amorphous Al$_{0.6}$K$_{0.4}$O$_{1.1}$ was studied in ML-r2SCAN with HSE06's shift (remark: a learned potential made the glass; this method failed a lab check), where its estimated optical band gap E$_g$ from the Tauc plot equals 4.8 eV.
amorphous Y35Ag19Ge46 was studied in ML-r2SCAN with HSE06's shift (remark: a learned potential made the glass; this method failed a lab check), where its estimated optical band gap E$_g$ from the Tauc plot equals 1.8 eV.
Within ML-r2SCAN with HSE06's shift, amorphous Ga$_{0.29}$As$_{0.2}$Se$_{0.51}$ (remark: a learned potential made the glass; this method failed a lab check) is found to have an estimated optical band gap E$_g$ from the Tauc plot of 1.6 eV.
Within ML-r2SCAN with HSE06's shift, amorphous Ga$_{0.11}$Mg$_{0.06}$Te$_{0.83}$ (remark: a learned potential made the glass; this method failed a lab check) is found to have an estimated optical band gap E$_g$ from the Tauc plot of 0.7 eV.
amorphous ZrZnYO$_x$N$_y$ (Zr:Zn:Y = 40:31:29, O:N = 50:50) was studied in ML-r2SCAN with HSE06's shift (remark: a learned potential made the glass; this method failed a lab check), where its estimated optical band gap E$_g$ from the Tauc plot equals 3.0 eV.
Within ML-r2SCAN with HSE06's shift, amorphous Ag$_{0.33}$Ge$_{0.12}$Te$_{0.23}$S$_{0.32}$ (remark: a learned potential made the glass; this method failed a lab check) is found to have an estimated optical band gap E$_g$ from the Tauc plot of 0.9 eV.
amorphous Si oxynitride with 68% N was studied in ML-r2SCAN with HSE06's shift (remark: a learned potential made the glass; this method failed a lab check), where its estimated optical band gap E$_g$ from the Tauc plot equals 4.9 eV.
amorphous Hf$_{0.64}$Y$_{0.27}$Al$_{0.09}$O$_{1.82}$ was studied in ML-r2SCAN with HSE06's shift (remark: a learned potential made the glass; this method failed a lab check), where its estimated optical band gap E$_g$ from the Tauc plot equals 5.5 eV.
amorphous La74Mo15Zr11 oxide was studied in ML-r2SCAN with HSE06's shift (remark: a learned potential made the glass; this method failed a lab check), where its estimated optical band gap E$_g$ from the Tauc plot equals 4.1 eV.
Within ML-r2SCAN with HSE06's shift, amorphous Ge37Hf11Se40S12 (remark: a learned potential made the glass; this method failed a lab check) is found to have an estimated optical band gap E$_g$ from the Tauc plot of 1.2 eV.
Within ML-r2SCAN with HSE06's shift, amorphous In40Zn24Mg23Ta13 oxide (remark: a learned potential made the glass; this method failed a lab check) is found to have an estimated optical band gap E$_g$ from the Tauc plot of 3.1 eV.
Within ML-r2SCAN with HSE06's shift, amorphous Hf$_{0.61}$In$_{0.39}$ (remark: a learned potential made the glass; this method failed a lab check) is found to have an estimated optical band gap E$_g$ from the Tauc plot of 2.3 eV.
Within ML-r2SCAN with HSE06's shift, amorphous Ti$_{0.74}$La$_{0.15}$Hf$_{0.11}$O$_{1.925}$ (remark: a learned potential made the glass; this method failed a lab check) is found to have an estimated optical band gap E$_g$ from the Tauc plot of 4.2 eV.
amorphous Ga$_{0.41}$Mg$_{0.38}$Sr$_{0.21}$O$_{1.205}$ was studied in ML-r2SCAN with HSE06's shift (remark: a learned potential made the glass; this method failed a lab check), where its estimated optical band gap E$_g$ from the Tauc plot equals 3.9 eV.
amorphous Si$_{0.53}$Sr$_{0.39}$Mg$_{0.08}$O$_{1.53}$ was studied in ML-r2SCAN with HSE06's shift (remark: a learned potential made the glass; this method failed a lab check), where its estimated optical band gap E$_g$ from the Tauc plot equals 6.0 eV.
amorphous Hf$_{0.75}$Ta$_{0.14}$Zr$_{0.07}$La$_{0.04}$O$_{2.05}$ was studied in ML-r2SCAN with HSE06's shift (remark: a learned potential made the glass; this method failed a lab check), where its estimated optical band gap E$_g$ from the Tauc plot equals 5.1 eV.